# Estimates from a network trained on simulations for known or invented materials (not calculations)

ML-r2SCAN meta-GGA run on Rb2OsO4 (P-43m) finished: clamped-ion permittivity ε∞ computed with the r2SCAN functional = 2.8
ML-r2SCAN and r2SCAN+rVV10 run on LiAl₆Sb₆I (Pmn2₁, No. 31) finished: ε∞ = 9
ML-HSE06 hybrid DFT run on Mg2MnWO6 (R3) finished: ε∞ = 4.2
ML-r2SCAN meta-GGA run on K₃Mo₂O₈ (C2/m, No. 12) finished: ε∞ = 2.8